Estimates, from a fitted model

Columns: ML-estimated band gap [electron-volts]; ML-estimated bulk modulus [GPa]
Cu$_{0.171}$Fe$_{0.009}$HfSe$_2$ = 0.78 63
Y$_{0.04}$Nd$_{0.96}$ZnPO = 2.00 100
GdFe2Bi0.6Al0.4O6 = 2.10 170
RbNdGeSe4 = 2.29 22
Bi1.94Sc0.06Te3 = 0.21 35
Cd$_{0.98}$Mn$_{0.02}$Te = 1.58 42
B$_5$CaHoO$_{10}$ = 7.24 130
Ba$_{1.94}$Eu$_{0.06}$CdSe$_3$ = 2.47 42
Ag3BS2.76Te0.24 = 2.09 40
Mn2.67Fe0.33O4 = 1.98 160
Cd4GeS4.8Pd1.2Co0.005 = 1.82 61
Sr2SnWO6 = 2.02 100
Ga2Pd6Se14Sr3 = 1.21 45
Br$_{10}$PtY$_6$ = 0.93 26
S$_2$Tb = 1.94 90
Be$_3$Cs$_2$F$_2$O$_9$Te$_3$ = 4.48 33
LaO$_8$Sb$_2$Yb = 3.93 130
Rb$_2$SnTe$_4$Zn = 1.24 16
Cd0.05Zn0.95In2Se4 = 1.83 38
In2B(AsO4)3 (P63/m) = 4.25 59
Li$_2$Ni$_2$Se$_6$Sn = 0.64 46
Dy4Ti(SO)4 = 0.96 100
Ba$_3$MgS$_9$Ta$_2$ = 1.61 61
InI3N2O12 = 3.74 25
NaInS$_{1.9}$Se$_{0.1}$ = 2.85 47
CsPb$_{0.78}$Ge$_{0.22}$I$_3$ = 1.48 13
Ga$_4$GeS$_4$ (Pa$\bar{3}$) = 2.57 46
BaNaP$_{0.02}$Sb$_{0.98}$S$_3$ (P2$_1$/c) = 2.39 27
Cu2CdGe0.14Sn0.86Se4 = 0.97 60
CaSi0.8O1.2 (R-3m) = 1.71 80
NaP$_2$S$_{10}$Yb$_3$ = 2.12 45
Cu$_2$Zn$_{0.89}$Cd$_{0.11}$SnS$_4$ = 1.49 70